Note: every value here is a machine-learned estimate of the named method's result; none was calculated or measured. Some random noise has been added.

In ML-estimated r2SCAN, the best-site segregation energy associated with C on a host lattice site at an interface site in the ZrW2/Si(110) stack (remark: an idealized interface) is -0.9 eV.
For an interstitial Hf atom at the plane of contact between Cr3Ga and Si(110) (remark: an idealized interface), ML-estimated r2SCAN gives the dopant segregation energy (best interface site relative to the semiconductor interior, negative if the interface is preferred) as -3.4 eV.
With the ML-estimated r2SCAN functional, the segregation energy (negative when the best interface site is more stable than a site inside the semiconductor) for the N_Si substitutional defect where Cr3Ge meets SiGe(001) (remark: an idealized interface) works out to about -2.4 eV.
Estimated interface segregation energy (lowest-energy interface site minus semiconductor bulk site) for the AuAl2/SiGe(001) heterointerface hosting Zn occupying one Si site (remark: an idealized interface) (ML-estimated r2SCAN): -1.15 eV.
At the ML-estimated r2SCAN level, the segregation energy per dopant atom for the O interstitial located at the Si(111)/Nb3In boundary (remark: an idealized interface) is -0.6 eV.
ML-estimated r2SCAN predicts the interfacial segregation energy (energy at the preferred interface site, taking the semiconductor interior as zero) for VN on Si(001) with Ge at a site normally held by Si at the interface (remark: an idealized interface) to be about -0.2 eV.
Method: ML-estimated r2SCAN; property: energy of segregation (dopant at the optimal interface site minus dopant in the semiconductor); structure: Ge at a site normally held by Si where Zr meets Si(111) (remark: an idealized interface); value: -0.1 eV.
As for Te substituting for Si at the boundary between SiGe(001) and a film of amorphous Al0.6Hf0.4O1.7 (remark: an idealized interface; a learned potential made the glass), the segregation energy with ML-estimated r2SCAN comes out at -0.44 eV.
When the Pt_i defect sitting between the La (fcc) film and the Si(001) surface (remark: an idealized interface) is treated with ML-estimated r2SCAN, the best-site segregation energy (interface minus semiconductor interior) is -2.9 eV.
The ML-estimated r2SCAN best-site segregation energy for substitutional Se on the Si site at an interface site in the Sc5Si3/SiGe(001) stack (remark: an idealized interface) is about -3.0 eV.
Turning to a substitutional P atom located at the Si(111)/Ni2B (relaxed from COD 1511265) boundary (remark: an idealized interface), the ML-estimated r2SCAN segregation energy (final minus initial energy as the dopant leaves the semiconductor interior for the best interface site) amounts to about -0.82 eV.
Density functional theory with ML-estimated r2SCAN puts the dopant segregation energy for an interface between PdSi (MnP type) and Ge(111) containing Sn on the Ge sublattice (remark: an idealized interface) at about -0.5 eV.
